compound, symmetry, theory, remark, predicted E_g [eV]
BiMn7O12, Cm, ML-r2SCAN+U, -, 0.00
Ag23HgCO32As7, P1, ML-DFT (r2SCAN), -, 0.34
VLaSr2O6, P-1, ML-DFT (r2SCAN), -, 2.83
Ni7ZnNb23SrF48, P-1, ML-r2SCAN+U, -, 0.48
Ca2ZrSi4O12, P21/m, ML-DFT-PBEsol, -, 4.84
TmIn3, Pm-3m, ML-DFT (r2SCAN), 4f levels left out, 0.00
Sn2Fe3Ca4N7, Pbcn, ML-DFT (r2SCAN), -, 0.55
LaHf, P-6m2, ML-DFT-PBEsol, -, 0.00
PdSiGeIrTe2, Pca2_1, ML-rev-vdW-DF2, -, 0.00
SnCuTlCl5, P1, ML-r2SCAN+U+rVV10, -, 0.80
Sc25CsGe2C15, P1, ML-DFT (r2SCAN), -, 0.00
AuMgThCa2N2, P6_3/mmc, ML-DFT (r2SCAN), -, 0.00